Task: estimate the ML model of a dielectric-dependent hybrid+SOC result for the BiAlO₃–Ba₀.₅Sr₀.₅TiO₃ heterointerface, (001) orientation, at the in-plane lattice constant of PbHf₀.₇₅Sn₀.₂₅O₃ (remark: this method failed a lab check).
Answer: conduction band discontinuity ΔEc (positive if higher in the second layer) 0.21 eV